Machine-learning estimates, not calculations

1. YCo5 (10-10) [P6/mmm] on a germanium dioxide (100) [P4_2/mnm] substrate: ML-estimated r2SCAN+rVV10 (remark: this method failed a lab check: work of separation) W_sep 2.2 J m-2
2. P-4m2 HgCdTe2(001) [zincblende (100)] on I4/mmm Ba2ZrO4(001): ML-estimated r2SCAN+rVV10 W_sep 0.4 J m-2
3. P-6m2 MoP(10-11) on P4/nmm AgLaOS(001): ML-estimated r2SCAN+rVV10 (remark: this method failed a lab check: work of separation) W_sep 1.9 J m-2
4. nickel disilicide (111) (fluorite type) with a CuZn (110) overlayer: ML-estimated r2SCAN+rVV10 (remark: this method has passed no lab check, and failed one on pairs that react) W_sep 2.5 J m-2
5. FeNi3 (111) [Pm-3m] on a Ru4Si3 (010) [Pnma] substrate: ML-estimated r2SCAN+rVV10 W_sep 4.4 J m-2
6. zinc selenide (110) [F-43m] on a lead titanate (100) [Pm-3m] substrate: ML-estimated r2SCAN+rVV10 W_sep 0.7 J m-2
7. iridium oxide (110) [P4_2/mnm] on a thulium oxyiodide (001) [P4/nmm] substrate: ML-estimated r2SCAN+rVV10 (remark: this method failed a lab check: work of separation) W_sep 0.4 J m-2
8. Al-terminated Ta2AlC (0001) (211 MAX type) with a silver (001) overlayer: ML-estimated r2SCAN+rVV10 (remark: this method has passed no lab check, and failed one on pairs that react) W_sep 2.7 J m-2
9. platinum silicide (101) [Pnma] on a magnesium fluoride (110) [P4_2/mnm] substrate: ML-estimated r2SCAN+rVV10 (remark: this method failed a lab check: work of separation) W_sep 0.6 J m-2
10. SnO2-terminated barium stannate (001) (cubic perovskite type) with an aluminum (111) overlayer: ML-estimated r2SCAN+rVV10 (remark: this method failed a lab check: a work of adhesion's change between two substrates) W_sep 2.1 J m-2
11. P63/mmc Mg(0001) on P4/mbm V3B2(100): ML-estimated r2SCAN+rVV10 W_sep 3 J m-2
12. Hf5Si3 (10-10) [P6_3/mcm] on a NdCd (100) [Pm-3m] substrate: ML-estimated r2SCAN+rVV10 W_sep 2.9 J m-2
13. molybdenum disilicide (101) [I4/mmm] on a distrontium silicide (001) [Pnma] substrate: ML-estimated r2SCAN+rVV10 (remark: this method failed a lab check: work of separation) W_sep 1.9 J m-2
14. Pnma GdAlO3(100) on Fm-3m MgS(100): ML-estimated r2SCAN+rVV10 W_sep 0.8 J m-2
15. titanium dioxide (100) [P4_2/mnm] on a silver bromide (100) [Fm-3m] substrate: ML-estimated r2SCAN+rVV10 W_sep 0.3 J m-2
16. strontium nitride iodide (0001) [R-3m] on a cesium hexachlorostannate (111) [Fm-3m] substrate: ML-estimated r2SCAN+rVV10 W_sep 0.1 J m-2
17. sodium (111) [Im-3m] on a cobalt (110) [Fm-3m] substrate: ML-estimated r2SCAN+rVV10 W_sep 1.5 J m-2
18. aluminum phosphide (111)A [F-43m] on a BaMg2P2 (0001) [P-3m1] substrate: ML-estimated r2SCAN+rVV10 W_sep 1.3 J m-2
19. ZrIr3 (100) [Pm-3m] on a silver (100) [Fm-3m] substrate: ML-estimated r2SCAN+rVV10 W_sep 3.8 J m-2
20. Cmcm CaTi2O4(021) on P63/mmc Nb2AlC(0001): ML-estimated r2SCAN+rVV10 W_sep 3.6 J m-2
21. lithium peroxide (11-20) [P6_3/mmc] on an yttrium orthoferrite (001) [Pnma] substrate: ML-estimated r2SCAN+rVV10 W_sep 2.1 J m-2
22. PdHg (101) [P4/mmm] on a tantalum carbide (100) [Fm-3m] substrate: ML-estimated r2SCAN+rVV10 W_sep 2 J m-2
23. Mo3Al2C (110) [P4_132] on an YZn (110) [Pm-3m] substrate: ML-estimated r2SCAN+rVV10 W_sep 3.4 J m-2
24. Hf5Te4 (110) [I4/m] on a zirconium carbide (100) [Fm-3m] substrate: ML-estimated r2SCAN+rVV10 W_sep 1.3 J m-2